Estimated by a model fitted to DFT

compound; space group; case; functional; remark; result
monoclinic HfO2; P21/c; substitutional K on the Hf sublattice paired with Mo at a Hf site; estimated HSE06; shallow levels aren't counted; position of the -3/-4 level above the VBM 5.33 eV
4H-SiC; -; Cu interstitial as a nearest neighbour of the Cu_i defect; estimated HSE06; -; stabilization energy of the pair in Cu_i(+1) + Cu_i(+1) → Cu_i–Cu_i(+2) -0.12 eV